CoIr₅Pt₂ [I4/mmm]
functional: ML-r2SCAN
elastic tensor component C12: 216 GPa

K₂AgNbS₄ [P-1]
functional: ML-r²SCAN+rVV10
vibrational Helmholtz free energy at 600 K: -176 meV atom⁻¹

Rb2Th4SbO4(AsO4)5 [C2], at 300 K
functional: ML-r2SCAN
isochoric heat capacity per unit volume: 2.03 MJ/(m³ K)

Rb2S2 [P-62m], P on S's site
functional: ML-DD-RSH-CAM
remark: further charges may be stable
charge-state transition level (0/−) under the CBM: 1.27 eV

Zn3As2 [Ia-3], at 300 K
functional: ML-r2SCAN
lattice contribution to the thermal conductivity: 1.15 W m⁻¹ K⁻¹

CoMoPt₄Rh₅ [P1]
functional: ML-r2SCAN
interband ε_2 at 5 eV: 5.75

Ni₂MnSc [Cmcm]
functional: ML-r2SCAN
volume-normalized absorption cross section of a small nanosphere in water (700–1350 nm): 5.20 μm²/μm³

TlTiHF6 [P1]
functional: ML-r2SCAN
atomization energy per atom: 4.44 eV/atom

MgSe₈H₁₄ [Cmcm]
functional: ML-r²SCAN shifted to the HSE06 gap
n_c(589 nm): 2.02

ReBiW2Se4O17 [P21/c]
functional: ML-r2SCAN
estimated E_g^dir (with SOC): 0.97 eV

ScAgFe₁₁ [C2/m]
functional: ML-r2SCAN
Pugh's ratio B/G: 2.39

CsLaCuBr₆ [Ibca]
functional: ML-r²SCAN+rVV10 shifted to the HSE06 gap
ideal solar cell efficiency for a 0.5 μm thick absorber with direct absorption only: 21.0 %